Task: estimate the ML-PBEsol result for Ca₃Ge₂O₇ (#36).
Answer: bulk modulus 156 GPa

Task: estimate the ML-r2SCAN+rVV10 with HSE06 band edges result for P-3m1 MgO2H2(0001) on Pbam Ca2SnO4(010).
Answer: valence offset (film less substrate) -1.06 eV

Q: What does ML-r2SCAN+rVV10 give for Rb2CaBeCl6 (Cc)?
A: The hole mass is 5.6 m_e.

Q: What does ML-r2SCAN give for the (11-20) surface of Zr3Tc2In (P-3m1)?
A: The work function is 4.19 eV.

Q: What does ML-r2SCAN+rVV10 give for the RuO₂ (110)/Ca₂V₂O₇ (100) interface (remark: this method failed a lab check)?
A: The work of separation is 1.02 J/m².

Task: estimate the ML-r2SCAN with HSE06 band edges result for F on O's site in MgSn2O3 (Pnma) (in the growth that favours it most) (remark: further charges may be stable).
Answer: formation energy with Fermi level in mid gap 0.75 eV

Q: What does ML-r2SCAN+rVV10 give for C₁₈H₁₄Br₄N₂O₆ (#2)?
A: The formation energy is -0.21 eV/atom.

Task: estimate the ML-RPBE result for the (110) surface of GaCoIr₂ (#225).
Answer: adsorption energy of H by RPBE -0.51 eV

Task: estimate the ML-r2SCAN+rVV10 result for amorphous Sb30Ge16Se54 (remark: a learned potential made the glass).
Answer: density 5.03 g/cm³

Q: What does ML-r2SCAN+rVV10 with HSE06 band edges give for a film of Ru₂Si (010) on ferroelectric orthorhombic HfO₂ (100), coincidence cell 2 (remark: this method failed a lab check)?
A: The electron barrier is 1.93 eV.

Task: estimate the ML-r2SCAN result for MgCaAsI (#166).
Answer: electronic permittivity by r2SCAN 5.34

Q: What does ML-r2SCAN give for PtW₄C₃ (#187)?
A: The bulk modulus is 358 GPa.

Task: estimate the ML-r2SCAN with HSE06 band edges result for Nb on the La site (Nb_La) in Ta₃LaO₉ (#63) (remark: further charges may be stable).
Answer: transition level above valence band (0/-1) 3.99 eV

Task: estimate the ML-r2SCAN with hybrid band edges result for the interface between a-Ti₀.₈Si₀.₂O₂ and Si (remark: a learned potential made the glass; this method failed a lab check).
Answer: electron barrier 0.36 eV

Task: estimate the ML-r2SCAN+rVV10 with HSE06 band edges result for a film of Cr₂AlC (101̄0) on Ba₃P₄ (100) (remark: this method failed a lab check).
Answer: electron barrier 0.40 eV

Task: estimate the ML-HSE06 result for As on S's site in RhSnS (P21/c) (remark: further charges may be stable).
Answer: transition level above valence band (0/-1) 0.00 eV

Q: What does ML-r2SCAN+rVV10 give for PuLa2Se3 (P-3m1)?
A: The formation energy is -2.16 eV/atom.

Task: estimate the ML-HSE06 result for Ag₂In₈Te₈S₅ (#44).
Answer: estimated band gap 1.19 eV

Q: What does ML-HSE06 + spin-orbit coupling give for the InGaAs (In fraction 0.3125)/AlGaAs (Al fraction 0.625) heterojunction, (110) orientation, at the in-plane lattice constant of Al₀.₂₅Ga₀.₇₅As (remark: this method failed a lab check)?
A: The hole barrier from the first layer into the second is 0.53 eV.

Q: What does ML-r2SCAN give for BiHg₃ (#123)?
A: The resistivity at 300 K is 42.1 μΩ cm.

Task: estimate the ML-r2SCAN result for La2Y6InGa7O24 (P63/mcm).
Answer: electron effective mass 0.46 m_e

Task: estimate the ML-HSE06 + spin-orbit coupling result for the InAs/InAlP (In fraction 0.625) heterojunction, (001) orientation, at the in-plane lattice constant of In₀.₃₇₅Ga₀.₆₂₅As (remark: this method failed a lab check).
Answer: hole barrier from the first layer into the second 0.76 eV

Q: What does ML-r2SCAN+rVV10 give for C₁₆H₁₆N₂O₃ (#2)?
A: The shear modulus is 5.7 GPa.

Q: What does ML-r2SCAN give for the (0001) surface of Ni₂Pd₃Y (#194)?
A: The work function is 4.09 eV.